Q: What does ML-DFT (r2SCAN) give for Nb<sub>3</sub>Cu<sub>4</sub>Bi (space group R-3m, #166)?
A: The formation energy from the elements is 0.10 eV atom⁻¹.